Estimates, from a fitted model

For each compound: ML-estimated fundamental band gap [electronvolts]; ML-estimated static dielectric constant ε(0); ML-estimated indentation hardness [GPa]; ML-estimated Debye temperature θ_D [K]; ML-estimated bulk modulus [gigapascals]
Al2O0.08C0.92 is 1.6 18.2 10.3 769 140
LiNb0.1Ta0.9O3 is 4.3 44.5 8.6 495 140
Al0.05Ga0.95P is 2.3 11.1 8.7 442 90
rhombohedral AlCdSbS [R3m] is 1.4 11.0 2.64 238 58
Al2B8Ba3.8Cl3NaNi0.2O18 is 4.5 7.4 5.4 410 63
Gd(AgS)3 is 1.8 15.6 1.24 198 61
Ho0.99Er0.01VO4 is 3.8 11.0 6.9 422 140
Tl3SbSe3 is 1.3 34.2 0.58 107 19
Gd2Bi2Ge3O12 is 3.8 17.2 5.7 348 110
Rb3AsO4 is 4.9 7.3 1.42 229 34
LiGaGe2Te6 is 0.8 14.2 2.00 173 25
SmZn2BSe5 is 2.1 13.5 3.35 237 50
Sm2Cu0.85Mn0.15O4 is 1.8 19.4 8.0 385 140
Tl0.3Ag0.7CrTe2 is 0.13 20.7 1.66 154 47
tetragonal MgNi2O3 [P4_12_12] is 3.7 10.0 7.8 647 180
CsPSe3 is 2.1 8.0 0.87 121 11
NaSnSe3 is 1.8 12.2 0.79 160 20
AlCa0.04C1.96H6SeCl3 is 4.1 4.14 1.07 194 9
LiTe2PtH3O8 is 2.8 8.9 3.29 290 42
La3CeS5Br2 is 2.4 15.0 2.44 249 53
CsLi0.12W1.88O6 is 3.4 25.8 5.0 287 76
Cs0.4Ag0.6GaO2 is 2.9 10.1 5.1 283 80
BaSrSnS4 is 2.8 11.4 1.90 220 33
KCu2Bi0.98Sb0.02Se3 is 1.0 23.5 1.23 179 30